Estimated by a model fitted to DFT

crystal, symmetry, case, method, result
wurtzite gallium mononitride, -, zinc dopant on a gallium site adjacent to a hafnium dopant on a gallium site, surrogate DFT-HSE06, "E_bind (neutral pair from neutral constituents, energy released on pairing) 3.43 eV"
alpha-quartz SiO2, P3221, N on O's site next to interstitial Be, ML-predicted DFT-HSE06, "E_bind (N_{O}^0 + Be_{i}^+2 ⇌ (N_{O}-Be_{i})^+2, energy released on pairing) 0.63 eV"
β-gallia, -, zinc dopant on a gallium site adjacent to a germanium dopant on a gallium site, ML-estimated DFT-HSE06, "E_bind (Ge_{Ga}^+1 + Zn_{Ga}^0 ⇌ (Ge_{Ga}-Zn_{Ga})^+1, energy released on pairing) 0.15 eV"
BN, F-43m, "C on N's site next to interstitial vanadium (V, which isn't a vacancy)", surrogate DFT-HSE06, "E_bind (C_{N}^-1 + vanadium_{i}^0 ⇌ (C_{N}-vanadium_{i})^-1, energy released on pairing) 0.62 eV"
c-elemental silicon, -, palladium on a lattice site adjacent to carbon on a lattice site, ML-DFT-HSE06, "E_bind (p-type limit, EF = Ev, energy released on pairing) 0.21 eV"
bixbyite indium sesquioxide, -, beryllium interstitial adjacent to a silver dopant on an indium site, ML-DFT-HSE06, "E_bind (neutral pair from neutral constituents, energy released on pairing) 5.01 eV"
3C-carborundum, -, antimony dopant on a carbon site adjacent to a germanium dopant on a silicon site, ML-estimated DFT-HSE06, "E_bind (Ge_{Si}^0 + Sb_{C}^+1 ⇌ (Ge_{Si}-Sb_{C})^+1, energy released on pairing) -0.18 eV"
monoclinic hafnium dioxide, "P2_1/c, monoclinic", phosphorus dopant on an oxygen site adjacent to a niobium dopant on a hafnium site, ML-estimated DFT-HSE06, "E_bind (Nb_{Hf}^-1 + P_{O}^-1 ⇌ (Nb_{Hf}-P_{O})^-2, energy released on pairing) 0.24 eV"
monoclinic zirconium oxide, -, strontium dopant on a zirconium site adjacent to a copper dopant on a zirconium site, estimated DFT-HSE06, "E_bind (Cu_{Zr}^-1 + Sr_{Zr}^-1 ⇌ (Cu_{Zr}-Sr_{Zr})^-2, energy released on pairing) 1.34 eV"
HfZrO4, Pc, "Cd on Zr's site next to Ta on Zr's site, an ordered alloy", ML-estimated DFT-HSE06, "E_bind (Fermi level at the host's own trapped hole's level, energy released on pairing) 0.06 eV"
alpha-Al2O3, R-3c, Be on Al's site next to Ca on Al's site, estimated DFT-HSE06, "E_bind (neutral pair from neutral constituents, energy released on pairing) 1.14 eV"